A fitted model's guesses for real and hypothetical materials (not calculations)

GaInN2 (space group No. 26), Ir substitutional on Ga, at the defect's most favorable μ limit | ML-r²SCAN with HSE06 band edges (remark: further charges may be stable) | formation energy with the Fermi level at midgap 3.82 eV